Estimated by a model fitted to DFT

At the surrogate HSE06 level, Ca on Ga's site next to Ga on As's site in zinc-blende GaAs [F-43m] (remark: shallow levels aren't counted) shows a location of ε(-1/-2) above the valence band edge of 1.08 eV. At the ML-predicted HSE06 level, a Lu_Al substitution next to O at a N site in wurtzite AlN [P63mc] shows an energy gain upon Lu_Al(0) + O_N(-1) → Lu_Al–O_N(-1) of 0.92 eV. At the ML-predicted HSE06 level, a complex of Mn occupying one Hf site and As occupying one O site at nearest-neighbour separation in monoclinic HfO2 shows a binding energy with pair and constituents neutral of 2.63 eV. According to surrogate HSE06, the nearest-neighbour configuration of Zn on the Zr sublattice and the Ag_Hf substitutional defect in HfZrO4 [Pc] (an ordered alloy) (remark: shallow levels aren't counted) has a ε(-3/-4) above the valence band maximum of 1.99 eV. At the ML-predicted HSE06 level, a vacancy of Ga next to interstitial Cr in wurtzite GaN shows a binding energy (positive if they attract) (v_Ga(0) + Cr_i(+2) → v_Ga–Cr_i(+2)) of 3.78 eV. At the ML-predicted r2SCAN level, the Cd_Zr–V_Zr complex with charge -6 in ZrO2 (tetragonal) shows a migration enthalpy of 2.59 eV. According to estimated HSE06, the Ti_Al substitutional defect immediately neighbouring substitutional Sc on the Al site in α-Al2O3 [R-3c] (remark: shallow levels aren't counted) has a ε(0/-1) referenced to the valence band edge of 6.01 eV. According to ML-predicted HSE06, the Mn interstitial with the As_Si substitutional defect as its nearest neighbour in diamond cubic Si has an energy lowering upon pairing, As_Si(+1) + Mn_i(+1) → As_Si–Mn_i(+2) of -0.3 eV. At the ML-predicted HSE06 level, a complex of an extra Cu atom between lattice sites and an interstitial H atom at nearest-neighbour separation in rock-salt MgO shows a charge-neutral pair binding energy of 3.06 eV. According to ML-estimated HSE06, substitutional Mn on the Cu site in the first coordination shell of an extra Ni atom between lattice sites in cuprite Cu2O (remark: shallow levels aren't counted) has a +1/0 level relative to the VBM of 1.42 eV. At the ML-predicted HSE06 level, the nearest-neighbour pair of Na at an interstitial site and the In_Ga substitutional defect in β-Ga2O3 shows a binding energy (positive if they attract) (between neutral defects) of 0.05 eV. At the surrogate r2SCAN level, Be on Ti moving with a neighbouring V_Ti, q = -6 in TiO2 (anatase) shows an activation energy for migration of 1.89 eV.